Throughout this document, values are a machine-learned model's estimates of what the named functional would produce, not calculations or measurements. Some random noise has been added.

What does ML-predicted HSE06 give for the E<sub>b</sub> (energy released on pairing) for neutral defects of a substitutional Al dopant complexed with a substitutional Br dopant in diamond cubic Si? 1.9 eV.
ML-predicted r2SCAN predicts the relaxed interfacial work of separation for the cobalt(0001)/Al-terminated lithium aluminate (101) interface after the addition of H at a dose of 4.8e14 cm^-2 (remark: not checked against measurements) to be about 1.07 J m-2.
Using ML-predicted r2SCAN, we find that the segregation energy (negative when the best interface site is more stable than a site inside the semiconductor) for the TaPd3/germanium(001) heterointerface hosting interstitial Fe (remark: an idealized interface) is -1.7 eV.
As for Y on W's site next to interstitial Nb in 2H-WS2 (P63/mmc), the binding energy (positive if they attract) (between neutral defects) with ML-predicted HSE06 comes out at 1.82 eV.
Method: ML-predicted HSE06; property: sequential binding energy (energy with which the preformed neutral cluster holds one further neutral interstitial); structure: the Cu_i defect held at a vacancy whose nearest neighbours include three In in diamond cubic elemental silicon; value: about 1.5 eV.
Question: For interstitial F at the osmium/silicon(110) interface (remark: an idealized interface), what is the interface segregation energy in ML-predicted r2SCAN? Answer: about -1.7 eV.
Here the interface segregation energy (referenced to the dopant inside the semiconductor, negative if the best interface site attracts it) for interstitial Cr at the buried interface of bismuth (arsenic type)-covered germanium(111) (remark: an idealized interface) is given by ML-predicted r2SCAN as -0.6 eV.
At the ML-predicted r2SCAN level, the energy of segregation (dopant at the optimal interface site minus dopant in the semiconductor) for a single vanadium interstitial at an interface site in the lanthanum (fcc)/SiGe(001) stack (remark: an idealized interface) is -1.56 eV.
